Estimates from a network trained on simulations for real and hypothetical materials (not calculations)

When the (0 0 1) surface plane of GeTiZr2 (#86) is calculated with ML-DFT-PBEsol, the work function is 3.96 eV. We ran ML-DFT-PBEsol on the (0 2 -3) surface plane of Li6Mo13N33Nb7Si6 (#2) and found that its work function is 3.93 eV.